{"formula": "NiIn2Al6", "sg": "P-62m", "xc": "ML-DFT-r2SCAN", "mean interband ε2 from 800 to 2500 nm": 62.0}